Task: estimate the ML-r2SCAN+rVV10 result for Pca21 PtGeSe(010) on I4/mmm Sr2MgN2(001) (remark: this method failed a lab check).
Answer: work of interfacial separation 0.95 J m⁻²

Task: estimate the ML-r2SCAN+rVV10 result for hexagonal Mo2GaC(0001) deposited on orthorhombic Au2O3(010), lattice match 2 (remark: this method failed a lab check).
Answer: work of interfacial separation 5.24 J m⁻²

Q: What does ML-r2SCAN+rVV10 give for Fm-3m K2SiF6(111) on P63mc ZnO(11-20), fit 3 (remark: this method failed a lab check)?
A: The work of interfacial separation is 0.37 J m⁻².

Task: estimate the ML-r2SCAN+rVV10 result for 3C-Ag(111) deposited on trigonal SrMg2N2(0001) (remark: this method failed a lab check).
Answer: work of interfacial separation 1.06 J m⁻²

Task: estimate the ML-r2SCAN+rVV10 result for body-centered cubic Mo(100) deposited on cubic YPd3(111), lattice match 3 (remark: this method failed a lab check).
Answer: work of interfacial separation 3.52 J m⁻²

Q: What does ML-r2SCAN+rVV10 give for cubic CdS(110) deposited on orthorhombic Y4C5(010) (remark: this method failed a lab check)?
A: The work of interfacial separation is 1.89 J m⁻².

Task: estimate the ML-r2SCAN+rVV10 result for Pm-3m FeCo(110) on P213 PtAl(100) (remark: this method failed a lab check).
Answer: work of interfacial separation 3.38 J m⁻²

Q: What does ML-r2SCAN+rVV10 give for P63/mmc Os(10-10) on Fm-3m YB12(111) (remark: this method failed a lab check)?
A: The work of interfacial separation is 5.99 J m⁻².